Surrogate-model predictions for real and hypothetical materials (not first-principles results).

ML-r2SCAN+rVV10 run on tetragonal Cs₃HgCl₅ (I4/mcm) finished: estimated energy band gap = 3.15 eV
ML-r2SCAN+rVV10 run on Be(0001)/CuAl2-structured Ta₂Si(112) stack (remark: this method failed a lab check) finished: interfacial work of separation = 3.50 J m⁻²
ML-r²SCAN run on (001) monoclinic Ga₈Si₃Sn₄ surface (C2/m) finished: specific surface energy = 0.60 J m⁻²
ML-r2SCAN+U and HSE06 run on monoclinic Fe(SO₃)F (P2₁/c) finished: εs = 7.3
ML-r²SCAN run on tetragonal Li₂TlSi₂BiO₇ (I4̄2m) finished: electron effective mass m* = 0.80 m_e
ML-HSE run on rhombohedral SnB₂O₄ (R3̄m) finished: estimated energy band gap = 3.87 eV
ML-r²SCAN run on monoclinic AgIn₃Hf₃F₂₀ (C2/c) finished: electron effective mass m* = 1.35 m_e
ML-HSE run on monoclinic KAlSn₅ (C2), germanium at the aluminum position (GeAl) (remark: further charges may be stable) finished: trap level Et − Ev (-1/0) = 0.66 eV
ML-r²SCAN run on orthorhombic CrInZn (Imm2) finished: estimated energy band gap = 0.00 eV
ML-r²SCAN run on non-crystalline Al₀.₅₈Pb₀.₄₂O₁.₀₇N₀.₁₅ (remark: a learned potential made the glass) finished: low-frequency dielectric constant = 13.8
ML-r2SCAN+rVV10 with HSE06 band edges run on monolayer PbI2 on RuAl(110) (remark: this method failed a lab check) finished: n-SBH = 0.72 eV
ML-r²SCAN run on (021) orthorhombic Y₆Al₁₂Ge₇ surface (C222) finished: work function Φ = 4.02 eV